## K6Mg2CdTe3Se9 (P-1)
ML-r²SCAN+rVV10 results
conduction-band effective mass: 0.75 mₑ

## Cl3 Hf2 K6 S6 Zr1 (P3̄1m)
ML-r²SCAN+rVV10 results
predicted E_gap: 0.00 eV